intermetallic BaIn (Cmcm, #63) / ML-DFT (r2SCAN) / resistivity at 300 K 68 μΩ cm
intermetallic Cu<sub>3</sub>Co (P4/mmm, #123), (102) surface plane / ML-RPBE / adsorption energy of H2O by RPBE -0.18 eV
CuFeSeS (I2<sub>1</sub>2<sub>1</sub>2<sub>1</sub>, #24), Cu<sub>Se</sub>, under the most favorable growth conditions for the defect / ML-r²SCAN with HSE06 band edges (remark: further charges may be stable) / formation energy with Fermi level in mid gap 1.74 eV
YCu<sub>3</sub>O<sub>6</sub> (yttrium copper oxide) (Ia-3, #206) / ML-DFT (r2SCAN) (remark: without LO-TO splitting) / highest zone-center phonon frequency 650 cm⁻¹
Mn<sub>2</sub>Ag<sub>2</sub>Te<sub>2</sub>As<sub>3</sub> (P4/nmm, #129) / ML-r²SCAN, quasi-harmonic to first order / mean linear thermal expansion at 300 K by r2SCAN 17.4 10⁻⁶/K
Li<sub>2</sub>GeO<sub>3</sub> (P2<sub>1</sub>2<sub>1</sub>2<sub>1</sub>, #19), (010) surface plane, from the bulk band edges / ML-hybrid DFT (HSE06) / ionization potential 7.82 eV
Na<sub>6</sub>LaIn<sub>6</sub>Pt<sub>2</sub>NO<sub>20</sub> (P-1, #2) / ML-DFT (r2SCAN) / bulk modulus 98 GPa
Tl<sub>3</sub>VS<sub>4</sub> (thallium vanadium sulfide) (I4<sub>1</sub>/acd, #142), Tl<sub>S</sub> / ML-hybrid DFT (HSE06) (remark: further charges may be stable) / transition level above valence band (+1/0) 1.51 eV
junction between Si<sub>1−x</sub>Ge<sub>x</sub> (x = 0.78125) and Si<sub>0.1875</sub>Ge<sub>0.75</sub>Sn<sub>0.0625</sub>, pseudomorphic on Ge(110) / ML-HSE06 + spin-orbit coupling (remark: this method failed a lab check) / hole barrier from the first layer into the second -0.10 eV
La<sub>2</sub>Ni<sub>4</sub>CuAs<sub>3</sub> (lanthanum nickel copper arsenide) (P-4m2, #115) / ML-DFT (r2SCAN) / bulk modulus 126 GPa
amorphous Al<sub>2</sub>O<sub>3</sub>-WO<sub>3</sub>-SiO<sub>2</sub>-TiO<sub>2</sub> (29 mol% Al<sub>2</sub>O<sub>3</sub>, 19.4 mol% SiO<sub>2</sub> and 15.5 mol% TiO<sub>2</sub>, balance WO<sub>3</sub>) / ML-r²SCAN with HSE06's shift (remark: a learned potential made the glass; this method failed a lab check) / predicted Tauc gap 4.30 eV
I4/mcm Ta2Si(112) on Pnma Pd3B(001) / ML-r²SCAN+rVV10 (remark: this method failed a lab check) / work of separation 4.22 J/m²
Co4Pt3 (I4/mmm) / ML-DFT (r2SCAN) / plasma frequency 6.35 eV
Bi<sub>2</sub>Te<sub>3</sub> (bismuth telluride) (C2/m, #12), Cr<sub>i</sub> / an ML model of the study of a defect (r²SCAN+rVV10, against HSE06's band edges) (remark: further charges may be stable) / defect's formation energy in mid-gap, under the growth that favours it 0.65 eV
junction between LaAlO<sub>3</sub> and Ca<sub>x</sub>Pb<sub>1−x</sub>SnO<sub>3</sub> (x = 0.5), pseudomorphic on NaTa<sub>0.25</sub>Nb<sub>0.75</sub>O<sub>3</sub>(001) / an ML model of a dielectric-dependent hybrid + spin-orbit coupling (remark: this method failed a lab check) / hole barrier from the first layer into the second -0.85 eV
amorphous Si<sub>0.46</sub>Sr<sub>0.32</sub>Ti<sub>0.22</sub>O<sub>x</sub>N<sub>y</sub> (N/(N+O) = 0.31) / ML-DFT (r2SCAN) (remark: a learned potential made the glass) / predicted gap with tail states 2.43 eV